Formula & Symmetry & System & Theory & Result \\
\hline
Co$_{3}$TeO$_{8}$ & F$\bar{4}$3m & - & ML-r²SCAN+U & estimated VBM–CBM gap 0.00 eV \\
Mn & P4$_{1}$32 & single calcium impurity atom & ML-DFT (r2SCAN) & E$_{sol}$ relative to the pure solute element 1.67 eV \\